Output of a DFT surrogate for known or invented materials:

Calculations on Ca and Ge on each other's sites in Ca2GeO4 (I4/mmm) (charge: 0) with ML-r²SCAN yield an E_f (close antisite pair) of 4.87 eV.
With ML-r²SCAN, we obtain for Co and Pt on each other's sites in Pt13Co3 (P4/mmm) (charge: 0) an E_f (close antisite pair) of 0.17 eV.
With ML-r²SCAN, we obtain for Hf and Zr on each other's sites in HfZrO4 (P-4m2) (charge: 0) an E_f (close antisite pair) of -0.03 eV.
With ML-r²SCAN, we obtain for Pt and Si on each other's sites in Pt6Si5 (P21/m) (charge: 0) an E_f (close antisite pair) of 1.88 eV.